Properties predicted by machine learning:

ML-r²SCAN+rVV10 run on Ru(0001) deposited on WSi-terminated W5Si3-structured W5Si3(110) (remark: this method failed a lab check) finished: work of interfacial separation per unit area = 5.3 J/m2
ML-r²SCAN+rVV10 run on Mg(0001) deposited on GeO2(101) (rutile type) (remark: this method failed a lab check) finished: work of interfacial separation per unit area = 3.0 J/m2
ML-r²SCAN+rVV10 run on Sc(0001) deposited on rock salt-structured NaF(110) (remark: this method failed a lab check) finished: work of interfacial separation per unit area = 1.1 J/m2
ML-r²SCAN+rVV10 run on La(111) on ZrO2-ended BaZrO3(001) (cubic perovskite structure) (remark: this method failed a lab check) finished: work of interfacial separation per unit area = 1.5 J/m2
ML-r²SCAN+rVV10 run on In(101) on LaScO3(001) (orthorhombic perovskite structure) (remark: this method failed a lab check) finished: work of interfacial separation per unit area = 0.8 J/m2
ML-r²SCAN+rVV10 run on Fe(110) on RuO2(110) (rutile structure) (remark: this method failed a lab check) finished: work of interfacial separation per unit area = 3.3 J/m2
ML-r²SCAN+rVV10 run on Co(0001) deposited on rock salt-structured ZrN(001) (remark: this method failed a lab check) finished: work of interfacial separation per unit area = 3.0 J/m2
ML-r²SCAN+rVV10 run on Pt3Sn(111) deposited on Sr-terminated orthorhombic perovskite-structured SrHfO3(010) (remark: this method failed a lab check) finished: work of interfacial separation per unit area = 1.1 J/m2
ML-r²SCAN+rVV10 run on Pd(111) deposited on ζ-Fe2N-structured V2C(111) (remark: this method failed a lab check) finished: work of interfacial separation per unit area = 4.1 J/m2
ML-r²SCAN+rVV10 run on Fe(110) deposited on C40-structured TaSi2(0001) (remark: this method failed a lab check) finished: work of interfacial separation per unit area = 4.8 J/m2
ML-r²SCAN+rVV10 run on CuPd(110) on SiC(110) (zinc blende structure) (remark: this method failed a lab check) finished: work of interfacial separation per unit area = 3.2 J/m2
ML-r²SCAN+rVV10 run on Ir(111) deposited on Mn5Si3-structured Ti5Si3(10−10) (remark: this method failed a lab check) finished: work of interfacial separation per unit area = 5.3 J/m2
ML-r²SCAN+rVV10 run on Ag(111) deposited on orthorhombic perovskite-structured CaTiO3(100) (remark: this method failed a lab check) finished: work of interfacial separation per unit area = 0.7 J/m2
ML-r²SCAN+rVV10 run on RuAl(110) on MoB2(01−12) (rhombohedral MoB2 structure) (remark: this method failed a lab check) finished: work of interfacial separation per unit area = 3.8 J/m2
ML-r²SCAN+rVV10 run on Bi(0001) deposited on La-terminated X1 oxyorthosilicate-structured La2SiO5(010) (remark: this method failed a lab check) finished: work of interfacial separation per unit area = 0.4 J/m2
ML-r²SCAN+rVV10 run on Cu3Au(111) deposited on X2 oxyorthosilicate-structured Y2SiO5(001) (remark: this method failed a lab check) finished: work of interfacial separation per unit area = 0.9 J/m2